Q: What does ML-r2SCAN give for Mg2O12S3Sr (No. 166)?
A: The m*_h,∥c is 8 m_0.

Q: What does ML-r2SCAN give for Cs4CuKO3 (No. 71)?
A: The m*_h,∥c is 6 m_0.

Task: estimate the ML-r2SCAN result for Br2Pd (No. 61).
Answer: m*_h,∥c 2.4 m_0

Task: estimate the ML-r²SCAN+rVV10 result for NaSSbSe (No. 4).
Answer: m*_h,∥c 0.5 m_0